# Approximate values from a learned model for materials that may not exist (not calculations)

1. interface of Si1−xGex (x = 0.0625) with Si1−xGex (x = 0.40625), coherently strained to (110)-oriented GaAs: ML-HSE06 with spin–orbit coupling (remark: this method failed a lab check) conduction band offset ΔEc (positive if lower in the first layer) 0.2 eV
2. interface of InxGa1−xAs (x = 0.1875) with InxAl1−xAs (x = 0.4375), coherently strained to (001)-oriented InAs: ML-HSE06 with spin–orbit coupling (remark: this method failed a lab check) conduction band offset ΔEc (positive if lower in the first layer) 0.6 eV
3. interface of AlxGa1−xAs (x = 0.375) with AlAs1−xPx (x = 0.25), coherently strained to (001)-oriented AlAs: ML-HSE06 with spin–orbit coupling (remark: this method failed a lab check) conduction band offset ΔEc (positive if lower in the first layer) -0.3 eV
4. interface of InP with Al0.75Ga0.25As0.375P0.625, coherently strained to (001)-oriented InP: ML-HSE06 with spin–orbit coupling (remark: this method failed a lab check) conduction band offset ΔEc (positive if lower in the first layer) 0.1 eV
5. In0.125Ga0.875As0.75P0.25/Al0.0625Ga0.9375As0.75P0.25 on GaAs(001): ML-HSE06 with spin–orbit coupling (remark: this method failed a lab check) conduction band offset ΔEc (positive if lower in the first layer) 0.2 eV
6. interface of AlAs1−xSbx (x = 0.6875) with AlSb, coherently strained to (110)-oriented GaSb: ML-HSE06 with spin–orbit coupling (remark: this method failed a lab check) conduction band offset ΔEc (positive if lower in the first layer) 0.1 eV
7. In0.125Al0.375Ga0.5N/Al0.25Ga0.75N on GaN(0001): ML-HSE06 with spin–orbit coupling (remark: this method failed a lab check) conduction band offset ΔEc (positive if lower in the first layer) 0.2 eV
8. interface of ZnS1−xTex (x = 0.5) with Hg0.25Zn0.5Mg0.25S, coherently strained to (001)-oriented GaAs: ML-HSE06 with spin–orbit coupling (remark: this method failed a lab check) conduction band offset ΔEc (positive if lower in the first layer) -0.8 eV
9. interface of AlxGa1−xN (x = 0.9375) with Mg0.3125Cd0.125Zn0.5625O, coherently strained to (0001)-oriented GaN: ML-HSE06 with spin–orbit coupling (remark: this method failed a lab check) conduction band offset ΔEc (positive if lower in the first layer) -1.5 eV
10. Al0.0625Ga0.9375As0.125Sb0.875/Al0.4375Ga0.5625Sb on In0.875Al0.125P(001): ML-HSE06 with spin–orbit coupling (remark: this method failed a lab check) conduction band offset ΔEc (positive if lower in the first layer) 0.0 eV
11. MgS0.5Se0.5/Si0.03125Ge0.96875 on Si0.875Ge0.125(001): ML-HSE06 with spin–orbit coupling (remark: this method failed a lab check) conduction band offset ΔEc (positive if lower in the first layer) -0.2 eV
12. interface of GaAs1−xSbx (x = 0.25) with ZnxMg1−xSe (x = 0.8125), coherently strained to (001)-oriented GaAs: ML-HSE06 with spin–orbit coupling (remark: this method failed a lab check) conduction band offset ΔEc (positive if lower in the first layer) 0.1 eV
13. interface of CdS1−xTex (x = 0.3125) with In0.875Al0.125As0.125P0.875, coherently strained to (001)-oriented GaSb: ML-HSE06 with spin–orbit coupling (remark: this method failed a lab check) conduction band offset ΔEc (positive if lower in the first layer) 0.1 eV
14. interface of ZnS1−xSex (x = 0.8125) with In0.4375Al0.375Ga0.1875P, coherently strained to (001)-oriented In0.125Ga0.875As: ML-HSE06 with spin–orbit coupling (remark: this method failed a lab check) conduction band offset ΔEc (positive if lower in the first layer) 0.1 eV
15. InAs/In0.125Al0.875As0.125Sb0.875 on GaSb(001): ML-HSE06 with spin–orbit coupling (remark: this method failed a lab check) conduction band offset ΔEc (positive if lower in the first layer) 1.4 eV
16. Si0.78125Ge0.21875/Si0.8125Ge0.1875 on Si(110): ML-HSE06 with spin–orbit coupling (remark: this method failed a lab check) conduction band offset ΔEc (positive if lower in the first layer) 0.0 eV
17. interface of Hg0.5625Mg0.4375S0.5625Te0.4375 with Ge, coherently strained to (001)-oriented Ge: ML-HSE06 with spin–orbit coupling (remark: this method failed a lab check) conduction band offset ΔEc (positive if lower in the first layer) 0.4 eV
18. Si0.9375Ge0.0625/AlAs0.6875P0.3125 on GaAs0.25P0.75(110): ML-HSE06 with spin–orbit coupling (remark: this method failed a lab check) conduction band offset ΔEc (positive if lower in the first layer) 0.0 eV
19. interface of InxGa1−xAs (x = 0.5) with InxGa1−xP (x = 0.3125), coherently strained to (001)-oriented GaSb: ML-HSE06 with spin–orbit coupling (remark: this method failed a lab check) conduction band offset ΔEc (positive if lower in the first layer) 0.4 eV
20. MgSe/In0.4375Al0.125Ga0.4375As on GaAs0.4375Sb0.5625(110): ML-HSE06 with spin–orbit coupling (remark: this method failed a lab check) conduction band offset ΔEc (positive if lower in the first layer) -0.9 eV
21. ZnTe/CdS0.0625Se0.9375 on InP(110): ML-HSE06 with spin–orbit coupling (remark: this method failed a lab check) conduction band offset ΔEc (positive if lower in the first layer) -1.4 eV
22. In0.0625Ga0.9375As/MgS0.25Se0.6875Te0.0625 on GaAs0.8125Sb0.1875(001): ML-HSE06 with spin–orbit coupling (remark: this method failed a lab check) conduction band offset ΔEc (positive if lower in the first layer) 0.6 eV
23. interface of In0.0625Al0.8125Ga0.125N with AlxGa1−xN (x = 0.5625), coherently strained to (0001)-oriented Al0.75Ga0.25N: ML-HSE06 with spin–orbit coupling (remark: this method failed a lab check) conduction band offset ΔEc (positive if lower in the first layer) -0.1 eV
24. interface of InxGa1−xP (x = 0.75) with MgSe, coherently strained to (110)-oriented GaAs: ML-HSE06 with spin–orbit coupling (remark: this method failed a lab check) conduction band offset ΔEc (positive if lower in the first layer) 0.4 eV
25. interface of In0.1875Al0.125Ga0.6875As with In0.25Al0.75As0.375P0.625, coherently strained to (110)-oriented AlAs: ML-HSE06 with spin–orbit coupling (remark: this method failed a lab check) conduction band offset ΔEc (positive if lower in the first layer) 0.1 eV
26. interface of AlAs with InxAl1−xP (x = 0.125), coherently strained to (001)-oriented GaAs: ML-HSE06 with spin–orbit coupling (remark: this method failed a lab check) conduction band offset ΔEc (positive if lower in the first layer) -0.3 eV
27. interface of CdSe1−xTex (x = 0.9375) with Hg0.5Cd0.5S0.125Te0.875, coherently strained to (001)-oriented CdTe: ML-HSE06 with spin–orbit coupling (remark: this method failed a lab check) conduction band offset ΔEc (positive if lower in the first layer) -0.6 eV
28. interface of InP with In0.625Ga0.375As0.9375P0.0625, coherently strained to (110)-oriented GaAs: ML-HSE06 with spin–orbit coupling (remark: this method failed a lab check) conduction band offset ΔEc (positive if lower in the first layer) -0.2 eV
29. interface of ZnS1−xTex (x = 0.625) with AlAs, coherently strained to (001)-oriented InP: ML-HSE06 with spin–orbit coupling (remark: this method failed a lab check) conduction band offset ΔEc (positive if lower in the first layer) -0.2 eV
30. In0.3125Al0.25Ga0.4375As/GaAs0.375P0.625 on Ge(110): ML-HSE06 with spin–orbit coupling (remark: this method failed a lab check) conduction band offset ΔEc (positive if lower in the first layer) 0.2 eV
31. interface of Si1−xGex (x = 0.15625) with Si1−xGex (x = 0.0625), coherently strained to (110)-oriented Ge: ML-HSE06 with spin–orbit coupling (remark: this method failed a lab check) conduction band offset ΔEc (positive if lower in the first layer) -0.1 eV
32. In0.3125Al0.6875N/AlN on ZnO(10−10): ML-HSE06 with spin–orbit coupling (remark: this method failed a lab check) conduction band offset ΔEc (positive if lower in the first layer) 1.3 eV